Q: What does ML-r2SCAN+rVV10 give for C13H8N2O5 [P-1]?
A: The hole density of states mass is 8 m_e.

Task: estimate the ML-r2SCAN+rVV10 result for C14H20Br2O2S [P21].
Answer: hole density of states mass 9 m_e